Surrogate-model predictions

Formula; Method; Remark; Work of separation [J/m²]
hexagonal cadmium sulfide (11-20)/lanthanum oxyfluoride (100) interface; ML-predicted r2SCAN+rVV10; -; 0.56
FeCo(110)/Co2FeAl(100) interface; ML-predicted r2SCAN+rVV10; -; 4.41
Fd-3m TiW(110) [bcc (110)] on P63/mcm Ta5N6(0001); ML-predicted r2SCAN+rVV10; -; 2.7
Nb21S8(110)/zirconium dihydride (101) interface; ML-predicted r2SCAN+rVV10; -; 2.95
zinc pyrovanadate (021)/indium(I) iodide (001) interface; ML-predicted r2SCAN+rVV10; -; 0.44
TbZn(100)/calcium orthovanadate (11-2) interface; ML-predicted r2SCAN+rVV10; this method failed a lab check: work of separation; 1.93
Fm-3m Ag(100) on Pm-3m PrCd(110); ML-predicted r2SCAN+rVV10; -; 2.02
YZn(100)/niobium pentoxide (111) interface; ML-predicted r2SCAN+rVV10; this method failed a lab check: work of separation; 3.38
BaPd(010)/AgScO2(11-20) interface; ML-predicted r2SCAN+rVV10; this method failed a lab check: work of separation; 1.15
ScAuSn(110)/AlInP2(100) [zincblende (110)] interface; ML-predicted r2SCAN+rVV10; -; 1.52
dysprosium chloride (010)/silver aluminum telluride (101) interface; ML-predicted r2SCAN+rVV10; -; 0.18
Pm-3m ErMg(100) on Fm-3m NaH(100); ML-predicted r2SCAN+rVV10; this method failed a lab check: work of separation; 0.76